Sc7Bi in Fm-3m, (211) surface by ML-DFT-PBEsol -> work function 3.30 eV